Surrogate-model predictions

{"formula": "HfO2", "sg": "Pca21", "case": "Sr on Hf's site next to interstitial Li", "xc": "ML-HSE06", "remark": "shallow levels aren't counted", "charge-state transition level (+1/-1) referenced to the VBM [eV]": 1.08}